compound; space group; system; functional; remark; result
tetragonal cesium rubidium thallium bromide (Cs₃RbTlBr₅); I4/m; -; ML-r2SCAN+rVV10; -; heat of formation -1.80 eV atom⁻¹
Li3GaC3; P-3m1; -; ML-r²SCAN; -; bulk modulus 65 GPa
amorphous ZrO₂-Y₂O₃ (molar ratio 94.2:5.8); -; -; ML-r2SCAN+rVV10; a learned potential made the glass; mass density ρ_m 5.49 g cm⁻³
rhombohedral YCu₈Ga₃ intermetallic; R3m; -; ML-r²SCAN; -; elastic shear modulus 48.8 GPa
orthorhombic Cd₃Sn₂P₄Te; F222; (103) surface; ML-r2SCAN+rVV10; -; VBM depth below vacuum 5.35 eV
orthorhombic Ge₆Fe₂In; Immm; -; ML-r²SCAN; -; estimated E_g 0.00 eV
orthorhombic Y₃RhSn₂ intermetallic; Pnma; -; ML-r²SCAN; -; Drude plasma energy ħΩ_p 1.50 eV
Tl(0001) on O-ended PtCoO2(0001) (delafossite structure); -; -; ML-r2SCAN+rVV10; this method failed a lab check; separation work 2.13 J/m2
PbTiO4; Cmm2; interstitial O; ML-r2SCAN with HSE06 band edges; further charges may be stable; transition level ε(0/-1) measured from the VBM 1.90 eV
amorphous Si78P11B11 oxide; -; -; ML-r2SCAN with HSE06's shift; "a learned potential made the glass; this method failed a lab check"; estimated Tauc bandgap E_g 8.03 eV
amorphous Sn71Al25Zn4 oxide; -; -; ML-r2SCAN+rVV10; a learned potential made the glass; formation energy per atom -2.06 eV atom⁻¹
Rb2Zn2Ti2O7; Ama2; -; ML-HSE06; -; high-frequency dielectric constant 3.12
trigonal sodium lithium calcium bromide (NaLiCaBr₄); P-3; -; ML-r²SCAN; -; heat of formation -1.97 eV atom⁻¹
tetragonal strontium cobalt gallium nitride (Sr₂CoGaN); P4/mmm; -; ML-r²SCAN; -; Drude plasma energy ħΩ_p 3.01 eV
tetragonal Sc₃Zr₂Co₄Pd₆Ga₅; I-4m2; (116) surface; ML-r²SCAN; -; vacuum work function 4.10 eV
orthorhombic cadmium cobalt carbide (CdCoC); Pnma; -; ML-r²SCAN; -; estimated E_g 0.00 eV
a-Be₀.₈Zr₀.₂O₁.₂/4H-SiC; -; -; ML-r2SCAN with hybrid band edges; "a learned potential made the glass; this method failed a lab check"; conduction-edge offset (insulator relative to the semiconductor) 1.31 eV
tetragonal gold iron selenide (AuFeSe₂); I-42d; -; ML-r²SCAN; -; direction-averaged coefficient of linear thermal expansion (CLTE) at 300 K 6.0 ppm/°C
tetragonal Sn (tin); I4₁/amd; Sb in dilute solid solution; ML-r²SCAN; -; solution energy referenced to the solute's elemental chemical potential 0.15 eV
orthorhombic Co₃SiGe₂; Cmmm; (021) surface; ML-r2SCAN+rVV10; -; vacuum work function 4.80 eV
In₀.₆₈₇₅Al₀.₀₆₂₅Ga₀.₂₅As–MgSe₀.₅₆₂₅S₀.₄₃₇₅ heterointerface, coherently strained to (001)-oriented InP; -; -; ML-HSE06 + spin-orbit coupling; this method failed a lab check; valence band offset E_v(first layer) − E_v(second layer) 1.97 eV
orthorhombic strontium iron chromium oxide (Sr₃Fe₂CrO₉); I2₁2₁2₁; -; ML-r2SCAN+U; -; estimated E_g 0.37 eV
tetragonal Gd₃Al₁₃Fe₁₈ intermetallic; I-4m2; -; ML-r²SCAN; -; estimated E_g 0.00 eV
amorphous Al₂O₃-B₂O₃-SrO-SiO₂ (molar ratio 31.8:19.7:36.4:12.1); -; -; ML-r²SCAN; a learned potential made the glass; low-frequency dielectric constant 7.7
CaMn2As2; P-3m1; (10-10) surface; ML-r²SCAN; -; VBM depth below vacuum 4.08 eV
Cd₀.₉₃₇₅Mg₀.₀₆₂₅S₀.₁₂₅Te₀.₈₇₅–Mg₀.₈₇₅Cd₀.₁₂₅Te heterointerface, coherently strained to (110)-oriented InSb; -; -; ML-HSE06 + spin-orbit coupling; this method failed a lab check; conduction band offset E_c(second layer) − E_c(first layer) 0.98 eV
BaCa5V2O8(AsO4)2; P-1; -; ML-r²SCAN; -; static dielectric constant κ 11.8
tetragonal hafnium mercury arsenide (Hf₂HgAs); I-42d; (110) surface; ML-r²SCAN; -; surface energy σ 1.02 J/m2
crystalline Bi₃TiC₄/a-HfO₂; -; -; ML-r²SCAN; "a learned potential made the glass; this method failed a lab check"; EWF 4.11 eV
trigonal rubidium hafnium cadmium germanide (Rb₂Hf₄CdGe₃); P-3m1; -; ML-r²SCAN; -; heat of formation -0.33 eV atom⁻¹
amorphous Al91Si9 oxynitride with 30% N; -; -; ML-r2SCAN+rVV10; a learned potential made the glass; tensile modulus 183 GPa
amorphous Se₃₉Ge₃₅In₂₆; -; -; ML-r2SCAN+rVV10; a learned potential made the glass; mass density ρ_m 5.44 g cm⁻³